Values estimated by a neural network for materials that may not exist (not simulated directly):

With an ML model of a dielectric-dependent hybrid + SOC, we obtain for PbZr0.25Sn0.75O3/SrSnO3 grown on BaSnO3(001) (remark: this method failed a lab check) a hole barrier from the first layer into the second of 1.1 eV.